Estimates for ideal, clean interfaces

* Li (100) [Im-3m]/WC (10-10) [P-6m2] interface: surrogate r2SCAN+rVV10 separation work 2.8 J m⁻²
* TaO2 (110) [P4_2/mnm]/Co2FeAl (100) [Fm-3m] interface: surrogate r2SCAN+rVV10 separation work 2.1 J m⁻²
* CoSi2 (111) [Fm-3m]/ZrRu (100) [Pm-3m] interface: surrogate r2SCAN+rVV10 separation work 4.8 J m⁻²
* Cmcm TiSi2(010) on Pnma PtSi(100): surrogate r2SCAN+rVV10 separation work 3.3 J m⁻²